Estimates for ideal, clean interfaces

Q: What does ML-r²SCAN+rVV10 give for monoclinic Al2O3 (100) on cubic CoAl2O4 (100)?
A: The work of separation is 1.29 J/m².

Task: estimate the ML-r²SCAN+rVV10 result for hexagonal TaGe2 (10-11) on orthorhombic AlGaN2 (010) [wurtzite (10-10)] (remark: this method failed a lab check: work of separation).
Answer: work of separation 1.78 J/m²

Task: estimate the ML-r²SCAN+rVV10 result for cubic MgAg (110) on tetragonal Nb3Si2 (100).
Answer: work of separation 2.34 J/m²

Q: What does ML-r²SCAN+rVV10 give for orthorhombic Ca2SiO4 (010) on HfO2 (210) [Pca21]?
A: The work of separation is 2.54 J/m².

Q: What does ML-r²SCAN+rVV10 give for cubic LaH2 (111) on tetragonal ScVO4 (101) (remark: this method failed a lab check: work of separation)?
A: The work of separation is 1.6 J/m².

Q: What does ML-r²SCAN+rVV10 give for rhombohedral PtTe (0001) on hexagonal Nb5N6 (0001)?
A: The work of separation is 1.66 J/m².

Task: estimate the ML-r²SCAN+rVV10 result for a film of Al3Sc (111) on TaN-terminated TaN (0001) (ε-TaN type) (remark: this method has passed no lab check, and failed one on pairs that react).
Answer: work of separation 2.68 J/m²

Q: What does ML-r²SCAN+rVV10 give for cubic GdSb (100) on tetragonal Ba2ZrS4 (001) (remark: this method failed a lab check: work of separation)?
A: The work of separation is 0.91 J/m².

Task: estimate the ML-r²SCAN+rVV10 result for P-421c Pd4S(110) on C2/c Cu6Sn5(001).
Answer: work of separation 3.35 J/m²

Task: estimate the ML-r²SCAN+rVV10 result for hexagonal Ti2GaC (0001) on cubic SrS (100) (remark: this method failed a lab check: work of separation).
Answer: work of separation 1.31 J/m²

Task: estimate the ML-r²SCAN+rVV10 result for cubic ScB12 (110) on cubic Nb3Sn (110).
Answer: work of separation 5.94 J/m²

Task: estimate the ML-r²SCAN+rVV10 result for trigonal Pr2O2S (0001) on tetragonal ZrGeO4 (001).
Answer: work of separation 1.27 J/m²

Task: estimate the ML-r²SCAN+rVV10 result for monoclinic TaSe3 (001) on cubic K2O (110) (remark: this method failed a lab check: work of separation).
Answer: work of separation 0.83 J/m²

Q: What does ML-r²SCAN+rVV10 give for rhombohedral B13C2 (0001) on tetragonal MnF2 (101) (remark: this method failed a lab check: work of separation)?
A: The work of separation is 2.16 J/m².

Task: estimate the ML-r²SCAN+rVV10 result for cubic NaCl (110) on orthorhombic Ca3AsN (100).
Answer: work of separation 0.56 J/m²

Task: estimate the ML-r²SCAN+rVV10 result for monoclinic BiScO3 (010) on orthorhombic LaLuO3 (001).
Answer: work of separation 2.65 J/m²

Task: estimate the ML-r²SCAN+rVV10 result for cubic InTe (110) on cubic Cs2GeF6 (110) (remark: this method failed a lab check: work of separation).
Answer: work of separation 0.3 J/m²

Task: estimate the ML-r²SCAN+rVV10 result for hexagonal MoN (10-10) on cubic AlAs (100) (remark: this method failed a lab check: work of separation).
Answer: work of separation 2.23 J/m²

Task: estimate the ML-r²SCAN+rVV10 result for cubic TiC (100) on cubic RhSi (110).
Answer: work of separation 2.31 J/m²

Task: estimate the ML-r²SCAN+rVV10 result for cubic Sr3SnO (100) on orthorhombic CaTiO3 (100) (remark: this method failed a lab check: work of separation).
Answer: work of separation 1.38 J/m²

Q: What does ML-r²SCAN+rVV10 give for P-3m1 SrZn2As2(10-11) on Fm-3m PbS(100)?
A: The work of separation is 0.8 J/m².

Q: What does ML-r²SCAN+rVV10 give for orthorhombic ScSi (010) on rhombohedral RbIO3 (11-20) (remark: this method failed a lab check: work of separation)?
A: The work of separation is 2.81 J/m².

Q: What does ML-r²SCAN+rVV10 give for monoclinic NbAs2 (20-1) on hexagonal MnSb (10-11)?
A: The work of separation is 1.85 J/m².

Q: What does ML-r²SCAN+rVV10 give for monoclinic BaBiO3 (10-1) on cubic SnF3 (110)?
A: The work of separation is 1.57 J/m².

Q: What does ML-r²SCAN+rVV10 give for Cmcm ZrSi(111) on Fm-3m CdO(100) (remark: this method failed a lab check: work of separation)?
A: The work of separation is 1.84 J/m².

Task: estimate the ML-r²SCAN+rVV10 result for cubic Ta (110) on hexagonal Y5Ge3 (0001).
Answer: work of separation 3.01 J/m²

Q: What does ML-r²SCAN+rVV10 give for tetragonal Mo2N (001) on cubic TiIr3 (100)?
A: The work of separation is 4.45 J/m².

Q: What does ML-r²SCAN+rVV10 give for P4/mmm FePd(101) on Fm-3m Ir(110)?
A: The work of separation is 4.47 J/m².

Task: estimate the ML-r²SCAN+rVV10 result for hexagonal MoC (10-10) on tetragonal RuO2 (110).
Answer: work of separation 2.51 J/m²

Task: estimate the ML-r²SCAN+rVV10 result for P4/mmm MnGa(001) on P63/mmc Sr(10-11).
Answer: work of separation 1.97 J/m²

Q: What does ML-r²SCAN+rVV10 give for cubic Co2FeAl (111) on trigonal MgBe2N2 (0001) (remark: this method failed a lab check: work of separation)?
A: The work of separation is 1.34 J/m².

Task: estimate the ML-r²SCAN+rVV10 result for Pm-3m NdZn(100) on I41md NbP(001).
Answer: work of separation 3.33 J/m²